Estimated by a model fitted to DFT

At the surrogate r²SCAN+rVV10 level, MgSiAs₂(001) [I4̄2d] deposited on CdSe(110) [F4̄3m] shows an ideal work of separation of 0.88 J/m².